Neural-network predictions for real and hypothetical materials.

Formula; Symmetry; Case; Theory; Formation energy [eV]
double perovskite ScCa2SbO6; -; V(Sb)× center, Sb-rich chemical potentials; ML-r²SCAN+rVV10; 12.26
Al3Pd20B6; R-3m; V(Al)× center, Al-rich chemical potentials; ML-r2SCAN; 2.81
ZnAgF3; P-1; V(Ag)× center, Ag-rich chemical potentials; ML-r2SCAN; 0.99
SrMn2O9P2; C2; V(P)× center, P-rich chemical potentials; ML-r²SCAN+U; 11.61
RhSi2; Pnnm; V(Si)× center, Si-rich chemical potentials; ML-r2SCAN; 1.68
CaZn7Te8O32; C2; neutral Te vacancy, Te-rich; ML-r2SCAN; 9.19
CuMnRuO6; P-31c; neutral O vacancy, O-rich; ML-r²SCAN+U; 1.57
Fe8Sc9Y3Si16; C2/m; V(Fe)× center, Fe-rich chemical potentials; ML-r2SCAN; 0.92
TaKSe3; Pnma; V(Se)× center, Se-rich chemical potentials; ML-r²SCAN+D4; 1.87
Rh3NiWV; Pmmn; Vac(Ni)× center, Ni-rich chemical potentials; ML-r2SCAN; 2.27
PdSm2O4; Cmce; V(O)× center, O-rich chemical potentials; ML-r2SCAN; 2.47
Ta2Ca3Si4O14; C2/c; V(O)× center, O-rich chemical potentials; ML-r²SCAN+U; 5.56
La2Rb2S3; R-3m; V(S)× center, S-rich chemical potentials; ML-r2SCAN; 5.21
NaNbTeO6; Ima2; neutral O vacancy, O-rich; ML-r2SCAN; 2.21
Cu4ScY3; P4/mmm; V(Sc)× center, Sc-rich chemical potentials; ML-r2SCAN; 2.12
GaInCa2S5; Cmc2_1; V(Ca)× center, Ca-rich chemical potentials; ML-r²SCAN+rVV10; 7.00
Cr2NbLi3S4; P-1; V(S)× center, S-rich chemical potentials; ML-r²SCANh; 3.94
C28H24CoN18; P-1; neutral N vacancy, N-rich; ML-r2SCAN; 1.23
InBO3; C2/m; V(O)× center, O-rich chemical potentials; ML-r2SCAN; 4.96
BiCu2Cs4P; Amm2; V(Bi)× center, Bi-rich chemical potentials; ML-r2SCAN; 2.83
Ga2Sb; Pnma; V(Ga)× center, Ga-rich chemical potentials; ML-r2SCAN; 0.14
Rh5CuGa2TaLa5; Pmmm; V(La)× center, La-rich chemical potentials; ML-r2SCAN; 2.81
RhRa2O5; Pnma; V(O)× center, O-rich chemical potentials; ML-r2SCAN; 1.06
Ba3CaZn8; P3m1; neutral Ca vacancy, Ca-rich; ML-r2SCAN; 1.45
Cu8ZnGe2; Immm; neutral Cu vacancy, Cu-rich; ML-r2SCAN; 0.37
Zn5Cd2Cl12; P2_1/m; V(Cd)× center, Cd-rich chemical potentials; ML-r²SCAN+rVV10; 0.34
Ru4Fe6Cr5Al5; P4/mmm; V(Fe)× center, Fe-rich chemical potentials; ML-r2SCAN; 1.02
MgGa2Fe6Te4S9; P-1; neutral Ga vacancy, Ga-rich; ML-r²SCAN+rVV10; 2.93
LaMnIn2; Cmcm; neutral In vacancy, In-rich; ML-r2SCAN; 1.52
Cd2Cu2Sr3As4; P-3m1; V(Cd)× center, Cd-rich chemical potentials; ML-r2SCAN; 0.56
WBaSiN4; P6_3; V(N)× center, N-rich chemical potentials; ML-r2SCAN; 3.54
LaH2RhSeO7; P2_1; V(O)× center, O-rich chemical potentials; ML-HSE06; 1.49